Values estimated by a neural network (not first-principles results):

Calculations on the (001) surface of Ca2NdBiO6 [C2/m] with ML-r²SCAN (remark: 4f levels left out) yield a predicted forbidden gap width at the crystal surface of 1.75 eV.
With ML-r²SCAN, we obtain for an orthorhombic Y2TiO5(100) slab [Pnma] a predicted forbidden gap width at the crystal surface of 3.38 eV.
Calculations on the (201) surface of Mn2BN2Cl [Pnma] with ML-r²SCAN yield a predicted forbidden gap width at the crystal surface of 1.45 eV.
With ML-r2SCAN+rVV10, we obtain for the (11-20) surface of Bi3YS6 [R-3] a predicted forbidden gap width at the crystal surface of 1.93 eV.
With ML-r2SCAN+rVV10, we obtain for a monoclinic InSb2As4Cl(10-1) slab [C2/m] a predicted forbidden gap width at the crystal surface of 0.44 eV.
Calculations on a rhombohedral P4PbSe4S2(01-15) slab [R-3m] with ML-r2SCAN+rVV10 yield a predicted forbidden gap width at the crystal surface of 1.41 eV.
Calculations on a triclinic Sc7Zn5H7O8F4(101) slab [P1] with ML-r²SCAN yield a predicted forbidden gap width at the crystal surface of 1.00 eV.
Calculations on a tetragonal Mg2Hg3TeS4(001) slab [I-4m2] with ML-r²SCAN yield a predicted forbidden gap width at the crystal surface of 0.38 eV.
Calculations on the (31-2) surface of Ba2Na2S3 [C2/m] with ML-r²SCAN yield a predicted forbidden gap width at the crystal surface of 2.60 eV.
With ML-r²SCAN, we obtain for the (100) surface of Np3O8 [Pm] a predicted forbidden gap width at the crystal surface of 0.62 eV.
Calculations on a tetragonal O3BeSe4(001) slab [I-42m] with ML-r²SCAN yield a predicted forbidden gap width at the crystal surface of 1.39 eV.
Calculations on a cubic In3VO5(OH)3(110) slab [P-43n] with ML-r2SCAN+U yield a predicted forbidden gap width at the crystal surface of 0.99 eV.
Calculations on the (100) surface of CuInS2 [Pna21] with ML-r²SCAN yield a predicted forbidden gap width at the crystal surface of 0.29 eV.
Calculations on an orthorhombic Sr3Be2O5(110) slab [Immm] with ML-r²SCAN yield a predicted forbidden gap width at the crystal surface of 2.82 eV.
Calculations on a rhombohedral LiGdS2(0001) slab [R-3m] with ML-r²SCAN yield a predicted forbidden gap width at the crystal surface of 2.34 eV.
Calculations on a triclinic ZrGe4O10(-131) slab [P-1] with ML-r²SCAN yield a predicted forbidden gap width at the crystal surface of 2.99 eV.
With ML-r2SCAN+rVV10, we obtain for a tetragonal CsKNa2Se2(105) slab [P4mm] a predicted forbidden gap width at the crystal surface of 2.13 eV.
Calculations on a cubic Er3Si3As4(100) slab [I-43d] with ML-r²SCAN (remark: 4f levels left out) yield a predicted forbidden gap width at the crystal surface of 0.44 eV.
With ML-r2SCAN+U, we obtain for the (01-12) surface of BiAlO3 [R-3c] a predicted forbidden gap width at the crystal surface of 2.51 eV.
With ML-r2SCAN+rVV10, we obtain for a cubic Ca2AuP(110) slab [Fm-3m] a predicted forbidden gap width at the crystal surface of 0.39 eV.
Calculations on an orthorhombic Ni2Ta2O7(110) slab [Cmcm] with ML-r²SCAN yield a predicted forbidden gap width at the crystal surface of 2.84 eV.
With ML-r²SCAN, we obtain for the (01-1) surface of C16H15 [P-1] a predicted forbidden gap width at the crystal surface of 1.71 eV.
With ML-r²SCAN, we obtain for a cubic Eu2OsH6(110) slab [Fm-3m] a predicted forbidden gap width at the crystal surface of 0.48 eV.
Calculations on an orthorhombic Gd3GaO6(100) slab [Cmc2_1] with ML-r²SCAN yield a predicted forbidden gap width at the crystal surface of 3.39 eV.